Estimates, from a fitted model

# ML-estimated energy gap [electron volts]
Sr<sub>2</sub>NiB<sub>2</sub>O<sub>6</sub> (R-3m, No. 166) 4.17
Pb<sub>0.52</sub>Ge<sub>0.48</sub>S 1.33
Na2Zn3HgSb2Te8 0.86
KPr<sub>0.3</sub>La<sub>0.7</sub>GeSe<sub>4</sub> 2.28
Ca0.4La19.6Mo12Cl4O63 3.12
Cs<sub>2</sub>KSb(IBr<sub>2</sub>)<sub>2</sub> 2.29
Ba<sub>0.97</sub>Sr<sub>0.03</sub>ZrO<sub>3</sub> 4.88
NaNb<sub>0.9</sub>Ta<sub>0.1</sub>N<sub>2</sub> (R-3m, No. 166) 1.86
CrC6N6O3 3.95
YbBiP<sub>2</sub>O<sub>8</sub> 3.50
CrB<sub>2</sub>O<sub>6</sub> 2.23
InRbTe2 1.88
LiGa<sub>0.6</sub>In<sub>0.4</sub>Se<sub>2</sub> 2.83
Sr<sub>3</sub>MgNb<sub>2</sub>S<sub>9</sub> 1.57
thallium(III) selenide 1.08
Na<sub>2</sub>Rb<sub>4</sub>Fe<sub>2</sub>O<sub>5</sub> 2.11